These calculated values have been blurred a little, so none is exact

Task: estimate the approximate hybrid DFT (HSE06) result for Ge_i migration in SiC (silicon carbide) [#216] (3C, net charge +4).
Answer: migration barrier in all three dimensions 4.25 eV

Task: estimate the approximate DFT (r2SCAN) result for Mg migration by the vacancy mechanism in CoSi2 [Fm-3m] (fluorite-type, on Co's site, paired with a vacancy of Co).
Answer: migration barrier in all three dimensions 3.15 eV

Task: estimate the approximate hybrid DFT (HSE06) result for diffusion of As-site P via As vacancies in BAs (boron arsenide) [#216] (zinc-blende, singly positive) (remark: r2SCAN's barrier changed by +0.53 eV from the smaller supercell to the larger, so it may not be converged in the cell's size; The final single points moved r2SCAN's barrier by -0.16 eV, so it depends on the k-points, or on which electronic state a run finds; In r2SCAN the search met a form with two or more host atoms on other elements' sites, 4.3 eV under the path's top; In r2SCAN a state with 2 unpaired electrons is lower at the lowest form or the saddle, and no path was calculated in it).
Answer: migration barrier in all three dimensions 5.59 eV

Task: estimate the approximate DFT (r2SCAN) result for diffusion of C-site O via C vacancies in TiC (titanium carbide) [#225] (rock-salt).
Answer: migration barrier in all three dimensions 3.35 eV

Task: estimate the approximate DFT (r2SCAN) result for In_i migration in HfSiO4 (hafnium silicate) [#141] (zircon-type, triply positive).
Answer: migration energy along [0 0 1] 0.75 eV

Q: What does approximate DFT (r2SCAN) give for In migration by the interstitial mechanism in Al2O3 [C2/m] (θ-phase, charge +1)?
A: The migration energy along [0 1 0] is 0.71 eV.

Q: What does approximate hybrid DFT (HSE06) give for diffusion of O-site F via O vacancies in La2O3 (lanthanum oxide) [#164] (hexagonal, singly positive) (remark: At the highest saddle the closed shell isn't the lowest electronic state; In r2SCAN a state with 2 unpaired electrons is lower at the lowest form or the saddle, and no path was calculated in it)?
A: The migration barrier within the (0 0 1) plane is 1.64 eV.

Q: What does approximate DFT (r2SCAN) give for Mn_i migration in WSe2 (tungsten diselenide) [#194] (bulk 2H, doubly positive, unpaired electrons: 5)?
A: The migration barrier within the (0 0 1) plane is 0.65 eV.

Q: What does approximate hybrid DFT (HSE06) give for As_i migration in BN (boron nitride) [#194] (hexagonal, singly negative)?
A: The migration barrier within the (0 0 1) plane is 0.24 eV.

Q: What does approximate DFT (r2SCAN) give for diffusion of Sn-site Hf via Sn vacancies in SnO2 (tin dioxide) [#136] (rutile, net charge -4) (remark: r2SCAN's barrier changed by -0.36 eV from the smaller supercell to the larger, so it may not be converged in the cell's size)?
A: The migration energy along [0 0 1] is 3.02 eV.

Task: estimate the approximate DFT (r2SCAN) result for Be migration by the interstitial mechanism in Sc2O3 [Ia-3] (bixbyite, charge +2).
Answer: migration barrier in all three dimensions 1.34 eV

Q: What does approximate DFT (r2SCAN) give for Sn_i migration in GaN (gallium nitride) [#186] (wurtzite, net charge +4) (remark: In r2SCAN a form with the displaced host atom further from the guest, or the host further rearranged, lies up to 0.5 eV below the lowest compact form)?
A: The migration barrier within the (0 0 1) plane is 1.57 eV.